Values estimated by a neural network for known or invented materials (not calculations)

La3Nb3AlHO14 (space group P-1) / ML-HSE06 / volume 13.2 Å³ per atom
AuPt4Ti (space group No. 216) / ML-r2SCAN / volume 16.1 Å³ per atom
LiCuMgSiS4 (space group P21) / ML-r2SCAN / volume 19.3 Å³ per atom
Rh3Zr7 (space group No. 186) / ML-r2SCAN / volume 20.6 Å³ per atom